According to ML-DFT (r2SCAN), a (111) slab of orthorhombic K2CdCl4 (Pbam, no. 55) has an ionization energy of 6.66 eV.
According to ML-DFT (r2SCAN), a (100) slab of tetragonal AgBiSe2 (P41212, no. 92) has an ionization energy of 5.08 eV.